compound	space group	system	theory	remark	result
Dy3P2Se	P-3m1	(10-10) surface	ML-r2SCAN+rVV10	-	E_surf 1.59 J m⁻²
NaBiSe2	I4/mcm	-	ML-HSE06	-	optical dielectric constant 11.9
CuTiF6	#2	(010) face, from the bulk band edges	ML-HSE06	-	VBM depth below vacuum 10.05 eV
Rh(111) deposited on rock salt-structured TaN(110)	-	-	ML-r2SCAN+rVV10	this method failed a lab check	separation work 4.85 J m⁻²